Within ML-r²SCAN, tetragonal magnesium palladium oxide (MgPd₉O₂) in #123 is found to have a permittivity at 633 nm (ε1) of -5.4.
Within ML-r²SCAN, orthorhombic Y₃Te₃₂Ir₃Ru₉Rh in #62 is found to have a permittivity at 633 nm (ε1) of 15.1.
Within ML-r²SCAN, monoclinic CrFeCu₂Rh₈ intermetallic in #8 is found to have a permittivity at 633 nm (ε1) of -21.4.
Within ML-r²SCAN, tetragonal Sr₂ZrZn₅ intermetallic in #139 is found to have a permittivity at 633 nm (ε1) of -1.6.
Within ML-r²SCAN, Ca2Ni3AuAl2 in Pmm2 is found to have a permittivity at 633 nm (ε1) of -6.4.
Within ML-r²SCAN, tetragonal scandium rhodium palladium germanide (ScRh₂PdGe) in #123 is found to have a permittivity at 633 nm (ε1) of 6.5.
tetragonal yttrium molybdenum ruthenium boride (Y₂MoRu₅B₂) in #127 was studied in ML-r²SCAN, where its permittivity at 633 nm (ε1) equals 11.4.
cubic MgHfNi₂ intermetallic in #225 was studied in ML-r²SCAN, where its permittivity at 633 nm (ε1) equals 1.4.
Within ML-r²SCAN, cubic EuIn₂ intermetallic in #227 is found to have a permittivity at 633 nm (ε1) of -6.5.
Within ML-r²SCAN, tetragonal Sc₂PtAl₈ intermetallic in #123 is found to have a permittivity at 633 nm (ε1) of 4.9.
monoclinic RhIr₂Cu intermetallic in #12 was studied in ML-r²SCAN, where its permittivity at 633 nm (ε1) equals -27.0.
Mg2GaSi in C2/c was studied in ML-r²SCAN, where its permittivity at 633 nm (ε1) equals 10.3.